Predictions of a model fitted to DFT for real and hypothetical materials (not calculations)

| compound | space group | theory | DD-r²SCANH direct–fundamental gap difference E_g,dir − E_g [eV] |
|---|---|---|---|
| Ga4BeS7 | C2, No. 5 | ML-DD-r²SCANH with spin-orbit coupling | 0.002 |